{"formula": "amorphous Zr50Si41Ti9 oxide", "xc": "ML-r2SCAN+rVV10", "remark": "a learned potential made the glass", "material density [g/cm^3]": 3.95}
{"formula": "Fe62Zr12B13C13 amorphous alloy", "xc": "ML-r²SCAN", "remark": "a learned potential made the glass", "material density [g/cm^3]": 7.08}
{"formula": "a-Si0.75B0.25O1.659N0.144", "xc": "ML-r2SCAN+rVV10", "remark": "a learned potential made the glass", "material density [g/cm^3]": 2.16}
{"formula": "a-Sr39Hf4Se57", "xc": "ML-r2SCAN+rVV10", "remark": "a learned potential made the glass", "material density [g/cm^3]": 4.77}
{"formula": "a-Hf0.55Sc0.45O0.797N0.652", "xc": "ML-r2SCAN+rVV10", "remark": "a learned potential made the glass", "material density [g/cm^3]": 7.45}
{"formula": "a-Sb70S30", "xc": "ML-r2SCAN+rVV10", "remark": "a learned potential made the glass", "material density [g/cm^3]": 5.27}
{"formula": "a-Zr14Ge9Sb43Se34", "xc": "ML-r2SCAN+rVV10", "remark": "a learned potential made the glass", "material density [g/cm^3]": 5.53}
{"formula": "amorphous 72HfO2·22.2TiO2·5.8Al2O3", "xc": "ML-r2SCAN+rVV10", "remark": "a learned potential made the glass", "material density [g/cm^3]": 7.89}
{"formula": "a-Ga47B31P22", "xc": "ML-r²SCAN", "remark": "a learned potential made the glass", "material density [g/cm^3]": 4.76}
{"formula": "amorphous 68.5HfO2·21TiO2·10.5Al2O3", "xc": "ML-r2SCAN+rVV10", "remark": "a learned potential made the glass", "material density [g/cm^3]": 7.57}
{"formula": "a-Y18As20Se62", "xc": "ML-r2SCAN+rVV10", "remark": "a learned potential made the glass", "material density [g/cm^3]": 4.77}
{"formula": "a-La34Sb28S38", "xc": "ML-r2SCAN+rVV10", "remark": "a learned potential made the glass", "material density [g/cm^3]": 5.56}
{"formula": "amorphous Ga28Sb21Te51", "xc": "ML-r2SCAN+rVV10", "remark": "a learned potential made the glass", "material density [g/cm^3]": 5.57}
{"formula": "amorphous 80.4SnO2·6Ga2O3·10.9ZnO·2.7In2O3", "xc": "ML-r2SCAN+rVV10", "remark": "a learned potential made the glass", "material density [g/cm^3]": 6.43}
{"formula": "amorphous Ge59Ti30Ta11 oxide", "xc": "ML-r2SCAN+rVV10", "remark": "a learned potential made the glass", "material density [g/cm^3]": 4.21}
{"formula": "amorphous Te62Zn21Hf11W6 oxide", "xc": "ML-r2SCAN+rVV10", "remark": "a learned potential made the glass", "material density [g/cm^3]": 5.97}
{"formula": "a-Ge36Si19Te13Se32", "xc": "ML-r2SCAN+rVV10", "remark": "a learned potential made the glass", "material density [g/cm^3]": 4.41}
{"formula": "amorphous As29Si15Te56", "xc": "ML-r2SCAN+rVV10", "remark": "a learned potential made the glass", "material density [g/cm^3]": 4.89}
{"formula": "amorphous 42.8B2O3·55.1SiO2·2.2Al2O3", "xc": "ML-r2SCAN+rVV10", "remark": "a learned potential made the glass", "material density [g/cm^3]": 2.05}
{"formula": "amorphous Y54Si25Ti21 oxide", "xc": "ML-r2SCAN+rVV10", "remark": "a learned potential made the glass", "material density [g/cm^3]": 4.34}
{"formula": "amorphous 78.8GeO2·21.2Ta2O5", "xc": "ML-r2SCAN+rVV10", "remark": "a learned potential made the glass", "material density [g/cm^3]": 5.19}
{"formula": "amorphous Ta84Ge16 oxide", "xc": "ML-r2SCAN+rVV10", "remark": "a learned potential made the glass", "material density [g/cm^3]": 6.96}
{"formula": "amorphous 22.2Al2O3·16.7Nb2O5·33.3SiO2·27.8GeO2", "xc": "ML-r2SCAN+rVV10", "remark": "a learned potential made the glass", "material density [g/cm^3]": 3.35}
{"formula": "amorphous Te76Fe24 oxide", "xc": "ML-r2SCAN+rVV10", "remark": "a learned potential made the glass", "material density [g/cm^3]": 5.42}
{"formula": "amorphous 50HfO2·50ZnO", "xc": "ML-r2SCAN+rVV10", "remark": "a learned potential made the glass", "material density [g/cm^3]": 7.94}
{"formula": "amorphous 73SiO2·17HfO2·10GeO2", "xc": "ML-r2SCAN+rVV10", "remark": "a learned potential made the glass", "material density [g/cm^3]": 3.33}
{"formula": "amorphous 62HfO2·19ZrO2·19TiO2", "xc": "ML-r2SCAN+rVV10", "remark": "a learned potential made the glass", "material density [g/cm^3]": 7.78}
{"formula": "amorphous 54CaO·46TeO2", "xc": "ML-r2SCAN+rVV10", "remark": "a learned potential made the glass", "material density [g/cm^3]": 4.41}
{"formula": "amorphous Ge16Sn11Te60S13", "xc": "ML-r2SCAN+rVV10", "remark": "a learned potential made the glass", "material density [g/cm^3]": 5.29}
{"formula": "amorphous 30.8Al2O3·60.1ZrO2·9.1La2O3", "xc": "ML-r2SCAN+rVV10", "remark": "a learned potential made the glass", "material density [g/cm^3]": 4.77}
{"formula": "a-Si0.76Al0.24O0.578N0.868", "xc": "ML-r2SCAN+rVV10", "remark": "a learned potential made the glass", "material density [g/cm^3]": 2.91}
{"formula": "amorphous Co56P29Y15", "xc": "ML-r²SCAN", "remark": "a learned potential made the glass", "material density [g/cm^3]": 6.72}